Estimates for ideal, clean interfaces

BaTe(100) on top of Na₂HgO₂(001) by ML-estimated r2SCAN+rVV10 → work of interfacial separation 0.49 J/m2
Cmcm ScGe(010) on P-4m2 Ga2AsP(001) [zincblende (100)] by ML-estimated r2SCAN+rVV10 (remark: this method failed a lab check: work of separation) → work of interfacial separation 1.68 J/m2
LuMg(110) on top of InF₃(011̄2) by ML-estimated r2SCAN+rVV10 (remark: this method failed a lab check: work of separation) → work of interfacial separation 4.09 J/m2
Nb₅B₆(010) on top of TiS₃(101̄) by ML-estimated r2SCAN+rVV10 (remark: this method failed a lab check: work of separation) → work of interfacial separation 3.98 J/m2
I4/m Ti5Se4(100) on P6/mmm YB2(11-20) by ML-estimated r2SCAN+rVV10 → work of interfacial separation 1.19 J/m2
SrTiO₃(100) on top of Nd₂O₂Se(011̄1) by ML-estimated r2SCAN+rVV10 → work of interfacial separation 1.55 J/m2
C2/m Pt3Si(11-1) on Fm-3m LaH2(110) by ML-estimated r2SCAN+rVV10 → work of interfacial separation 2.76 J/m2
P4/mbm RbAlF4(001) on Cmcm CaPtO3(110) by ML-estimated r2SCAN+rVV10 → work of interfacial separation 0.23 J/m2
NbGe₂(101̄0) on top of Ag₃AsS₄(010) by ML-estimated r2SCAN+rVV10 (remark: this method failed a lab check: work of separation) → work of interfacial separation 1.57 J/m2
Co₂Si(101) on top of Nb₅B₆(010) by ML-estimated r2SCAN+rVV10 → work of interfacial separation 5.18 J/m2
Sn(100) on top of Ni₃B(010) by ML-estimated r2SCAN+rVV10 → work of interfacial separation 3.51 J/m2
AlB2-type YSi₂(112̄0) on top of GaAs(111)A by ML-estimated r2SCAN+rVV10 (remark: this method failed a lab check: work of separation) → work of interfacial separation 1.17 J/m2
Nb₅Se₄(110) on top of MnAs(101̄0) by ML-estimated r2SCAN+rVV10 → work of interfacial separation 0.81 J/m2
P-4m2 InGaAs2(001) [zincblende (100)] on P63/mmc SrCuAs(10-10) by ML-estimated r2SCAN+rVV10 → work of interfacial separation 1.24 J/m2
Fm-3m Ag(111) on P3121 IrGe4(10-10) by ML-estimated r2SCAN+rVV10 → work of interfacial separation 1.66 J/m2
CoAl(100) on top of ScAs(100) by ML-estimated r2SCAN+rVV10 → work of interfacial separation 4.48 J/m2
Na(100) on top of HfC(100) by ML-estimated r2SCAN+rVV10 → work of interfacial separation 0.85 J/m2
Tm(101̄0) on top of Zr₂Si(001) by ML-estimated r2SCAN+rVV10 → work of interfacial separation 3.12 J/m2
AlN(101̄0) on top of KNdTe₂(101̄4) by ML-estimated r2SCAN+rVV10 → work of interfacial separation 1.17 J/m2
Mn₂Au(110) on top of WC(101̄0) by ML-estimated r2SCAN+rVV10 → work of interfacial separation 3.56 J/m2
LiGa(100) on top of CdSnAs₂(100) by ML-estimated r2SCAN+rVV10 (remark: this method failed a lab check: work of separation) → work of interfacial separation 1.38 J/m2
CsO(011) on top of GeAsSe(001) by ML-estimated r2SCAN+rVV10 → work of interfacial separation 0.27 J/m2
TiO(201̄) on top of CoGa₃(100) by ML-estimated r2SCAN+rVV10 → work of interfacial separation 2.31 J/m2
ThP(100) on top of SrTiO₃(100) by ML-estimated r2SCAN+rVV10 (remark: this method failed a lab check: work of separation) → work of interfacial separation 1.32 J/m2
Pm-3m NbIr3(110) on C2/m Nb2Se(100) by ML-estimated r2SCAN+rVV10 → work of interfacial separation 3.64 J/m2
HfMo₂(110) on top of B₆As(101̄1) by ML-estimated r2SCAN+rVV10 (remark: this method failed a lab check: work of separation) → work of interfacial separation 4.58 J/m2
Co₂B(101) on top of LiO(0001) by ML-estimated r2SCAN+rVV10 (remark: this method failed a lab check: work of separation) → work of interfacial separation 0.87 J/m2
Hf₂Ge(112) on top of Zr₂Ni(110) by ML-estimated r2SCAN+rVV10 → work of interfacial separation 4.21 J/m2
TiS₃(001) on top of RuIn₃(101) by ML-estimated r2SCAN+rVV10 → work of interfacial separation 0.96 J/m2
Rh(111) deposited on Nb-terminated NbB₂(0001) by ML-estimated r2SCAN+rVV10 (remark: this method has passed no lab check, and failed one on pairs that react) → work of separation (WoS) 6.22 J/m2
TiTc(100) on top of hexagonal C(0001) by ML-estimated r2SCAN+rVV10 → work of interfacial separation 1.66 J/m2
Fm-3m ScSe(100) on P4mm BaTiO3(110) by ML-estimated r2SCAN+rVV10 (remark: this method failed a lab check: work of separation) → work of interfacial separation 1.66 J/m2